Estimates, from a fitted model

For each compound: ML-estimated energy gap [eV]; ML-estimated compression modulus [GPa]
ordered HfSe₀.₅Te₁.₅ | 0.36, 33
La₀.₀₅Sm₀.₉₅CoO₂.₉₈₂ | 1.09, 180
Hf₁.₂Zr₀.₈HN₃ | 2.28, 170
Ca₀.₄Sr₀.₆N₆ | 4.50, 43
Br1 Li6 P1 S5 | 3.71, 31
Ag5AsS4Cl2 | 2.08, 35
Cu₀.₇₃₅Pr₀.₀₇₁Gd₀.₆₃₉Ge₀.₂₈₅S₂ | 2.10, 73
Pr₀.₄Nd₃.₆Se₃O₄ | 1.86, 80
Sc1.98Ga0.02N3 | 1.74, 170
B1 F6 Tl1 | 5.07, 17
B1 S3 Y1 | 2.90, 65
Ga4 K1 Se10 Si1 Sm1 | 2.51, 35
As1 Cr1 O4 | 3.19, 90
Cl2 O4 Se1 Sr3 W1 | 2.77, 47
CuCr2.97In0.03P2S2 | 0.64, 100
Pd1 Rb2 Te2 | 1.26, 24